Machine-learning estimates, not calculations

At the ML-predicted r2SCAN+rVV10 level, P4$_{2}$/mnm iridium oxide (110) with a Fm$\bar{3}$m scandium monosulfide (100) overlayer shows a work of separation W$_{sep}$ of 3.8 J m-2.
At the ML-predicted r2SCAN+rVV10 level, Fm$\bar{3}$m lanthanum antimonide (100) with a Pm$\bar{3}$m cobalt aluminide (110) overlayer shows a work of separation W$_{sep}$ of 1.9 J m-2.
According to ML-predicted r2SCAN+rVV10, Fd$\bar{3}$m germanium(110) with a C2/c praseodymium niobate (22$\bar{1}$) overlayer has a work of separation W$_{sep}$ of 1 J m-2.
At the ML-predicted r2SCAN+rVV10 level, P2$_{1}$/c Pd$_{7}$Se$_{2}$(001) with a Pm$\bar{3}$n V$_{3}$Sn(100) overlayer shows a work of separation W$_{sep}$ of 3.8 J m-2.
At the ML-predicted r2SCAN+rVV10 level, I4/mmm Sr$_{2}$ZnN$_{2}$(110) with an I4/mmm Gd$_{2}$BiO$_{2}$(001) overlayer (remark: this method failed a lab check: work of separation) shows a work of separation W$_{sep}$ of 1.8 J m-2.
According to ML-predicted r2SCAN+rVV10, C2/m Pt3Si(10-1) on Fm-3m HoS(100) has a work of separation W$_{sep}$ of 2.3 J m-2.
At the ML-predicted r2SCAN+rVV10 level, P$\bar{3}$m1 CaCd$_{2}$Sb$_{2}$(0001) with a R$\bar{3}$ La$_{4}$Ti$_{3}$O$_{12}$(0001) overlayer shows a work of separation W$_{sep}$ of 0.7 J m-2.
According to ML-predicted r2SCAN+rVV10, P63/mmc AuSn(0001) on P-3m1 Cs2PtC2(10-10) (remark: this method failed a lab check: work of separation) has a work of separation W$_{sep}$ of 0.5 J m-2.
At the ML-predicted r2SCAN+rVV10 level, Fm-3m InTe(111) on Fm-3m Xe(111) (remark: this method failed a lab check: work of separation) shows a work of separation W$_{sep}$ of 0.2 J m-2.
According to ML-predicted r2SCAN+rVV10, P4/mmm titanium aluminide (001) with a Pm$\bar{3}$m YPd$_{3}$(110) overlayer has a work of separation W$_{sep}$ of 4.6 J m-2.
According to ML-predicted r2SCAN+rVV10, Ama2 Sr$_{2}$GeSe$_{4}$(010) with a Cmce gallium(111) overlayer (remark: this method failed a lab check: work of separation) has a work of separation W$_{sep}$ of 0.7 J m-2.
At the ML-predicted r2SCAN+rVV10 level, Fm$\bar{3}$m sodium iodide (110) with a Pm$\bar{3}$m YAg(111) overlayer (remark: this method failed a lab check: work of separation) shows a work of separation W$_{sep}$ of 0.7 J m-2.
According to ML-predicted r2SCAN+rVV10, P6$_{3}$/mcm Y$_{5}$Ge$_{3}$(0001) with a P6$_{3}$/mmc Ta$_{4}$AlC$_{3}$(0001) overlayer has a work of separation W$_{sep}$ of 3.3 J m-2.
At the ML-predicted r2SCAN+rVV10 level, Pm$\bar{3}$m rubidium auride (110) with a F$\bar{4}$3m zinc selenide (100) overlayer shows a work of separation W$_{sep}$ of 0.8 J m-2.
At the ML-predicted r2SCAN+rVV10 level, Pm$\bar{3}$n Mo$_{3}$Ga(110) with a P2$_{1}$/m tantalum triselenide (001) overlayer shows a work of separation W$_{sep}$ of 2.5 J m-2.
At the ML-predicted r2SCAN+rVV10 level, Pnma MoGe2(001) on I41/amd YPO4(100) (remark: this method failed a lab check: work of separation) shows a work of separation W$_{sep}$ of 1.2 J m-2.